ML estimates:

Compound & Symmetry & Method & Magnetic energy difference ΔE = E_other − EFM (lowest-energy other order) [meV per magnetic atom] \\
\hline
Br6CuMn2 & C2/m, #12 & ML-r2SCAN+U & -6 \\
K2MnNb4O12 & P21/c, #14 & ML-r2SCAN+U & -1 \\
O7OsTa2 & Cc, #9 & ML-r2SCAN+rVV10 & -44 \\
ordered W0.25Mo0.75N & Cmc21, #36 & ML-DFT (r2SCAN) & -15 \\
BGaMnO5 & P-1, #2 & ML-r2SCAN+U & -7 \\
Ca2MoNiO6 & P-3, #147 & ML-r2SCAN+U & -6 \\
CCo4N2 & I4mm, #107 & ML-DFT (r2SCAN) & -15 \\
Cr5Ga2O12Sb & P-3m1, #164 & ML-DFT (r2SCAN) & -30 \\